Machine-learning estimates, not calculations

We ran ML-r²SCAN+rVV10 on trigonal BaMg<sub>2</sub>As<sub>2</sub>(0001) with a cubic Co<sub>2</sub>MnGe(110) overlayer (remark: this method failed a lab check: work of separation) and found that its work of interfacial separation is 1.63 J/m².
When Pd(111) in contact with Ni<sub>2</sub>B(101) is calculated with ML-r²SCAN+rVV10 (remark: this method has passed no lab check, and failed one on pairs that react), the work of separation (WoS) is 4.15 J/m².